Output of a DFT surrogate:

ML-r2SCAN meta-GGA run on Os in Ni at 500 K finished: Gibbs free energy of grain boundary segregation = -0.16 eV
ML-r2SCAN meta-GGA run on GaFe2BAs in Cmcm, (112) surface finished: r2SCAN-calculated adsorption energy E_ads for CO = -1.64 eV